Estimates, from a fitted model

# ML-estimated thermal conductivity k [W m⁻¹ K⁻¹]; ML-estimated bulk modulus K [GPa]; ML-estimated maximum zone-centre phonon frequency [cm⁻¹]; ML-estimated enthalpy of formation [eV/atom]; ML-estimated Debye temperature [K]
tetragonal CaIrSn3 (#107) | 12.8 80 221 -0.52 202
Hf2Tl9Sb3Se9S4 | 0.335 29 286 -0.60 144
HfOSe0.85S0.15 | 2.90 130 600 -2.70 302
Nb2Zn2Cu2O9 | 2.40 130 809 -2.06 423
AgIn3P2Te2 | 1.64 50 326 -0.30 200
monoclinic Sc1.35Yb0.65Si2O7 (#12) | 5.2 160 1093 -3.52 591
Al0.36Ga0.64As | 12.8 76 370 -0.50 351
CuCr1.29Sn0.71S4 (Fd-3m) | 1.36 80 382 -0.70 311